Estimates only: a machine-learned model predicted what each named method would give, and no value below is a calculation or measurement. Some random noise has been added.

We consider As occupying one Si site and a single Hf interstitial in adjacent positions in the SiGe (F-43m) lattice, for which the ML-HSE06 association energy (energy released on pairing, with all species neutral) is 0.3 eV.
As for the CaGe2 (CaSi2 type)/Si(111) heterointerface hosting one N atom in an interstitial position (remark: an idealized interface), the dopant segregation energy (best interface site relative to the semiconductor interior, negative if the interface is preferred) with ML-r2SCAN comes out at -2.22 eV.
ML-HSE06 puts the pairwise binding energy for Sn occupying one Si site directly beside a single W atom replacing Si in SiGe (remark: all defects neutral) at 0.3 eV.
In this work, the neutral complex binding energy for Ag on the Ge sublattice directly beside one vanadium atom in an interstitial position in SiGe, ordered as zinc blende (the real alloy is random) at the ML-HSE06 level is about 1.8 eV.
